Estimates for ideal, clean interfaces

At the ML-predicted r2SCAN+rVV10 level, F-43m InP(110) on Fddd Ag2SeO4(011) shows an ideal work of separation of 1.14 J m⁻².
At the ML-predicted r2SCAN+rVV10 level, a FeNi3(100) (Pm-3m)/V3Ge(100) (Pm-3n) junction shows an ideal work of separation of 4.99 J m⁻².
At the ML-predicted r2SCAN+rVV10 level, the interface between Rh(001) and Ta2O5(110) (B-type pentoxide type) (remark: this method failed a lab check: a work of adhesion's change between two substrates) shows an ideal work of separation of 1.52 J m⁻².
According to ML-predicted r2SCAN+rVV10, a TbAs(100) (Fm-3m)/TaN(11-20) (P-62m) junction has an ideal work of separation of 1.35 J m⁻².